Learned estimates of DFT results for materials that may not exist

ML-HSE06+D3 run on Li5In2SbTe2S6 (P2, no. 3) finished: estimated band gap = 1.91 eV